Surrogate-model predictions

LiZn(100)/K₃Bi(0001) interface
functional: ML-estimated r2SCAN+rVV10
remark: this method failed a lab check: work of separation
interfacial work of separation: 0.5 J m-2

Ru₅Si₃(100)/Si₂N₂O(100) interface
functional: ML-estimated r2SCAN+rVV10
remark: this method failed a lab check: work of separation
interfacial work of separation: 2.7 J m-2

Im-3m Nb(100) on I4/m Ti5Se4(110)
functional: ML-estimated r2SCAN+rVV10
interfacial work of separation: 2.4 J m-2

Ag(111)–SiO₂(110) (rutile type) interface
functional: ML-estimated r2SCAN+rVV10
remark: this method failed a lab check: a work of adhesion's change between two substrates
interfacial work of separation: 0.7 J m-2